| compound | symmetry | system | theory | κph with boundary scattering for 100 nm grains [W/(m K)] |
|---|---|---|---|---|
| Sr3BiO3F3 | Pnma | at 300 K | ML-DFT (r2SCAN) | 1.57 |